Estimates for ideal, clean interfaces

crystal & theory & remark & separation work [J m⁻²] \\
\hline
film of Au(111) on spinel-structured ZnAl2O4(001) & ML-predicted r2SCAN+rVV10 & this method failed a lab check: a work of adhesion's change between two substrates & 0.8 \\